SnAg3InMgC (space group I4/mmm)
functional: ML-r²SCAN
shear modulus: 31.5 GPa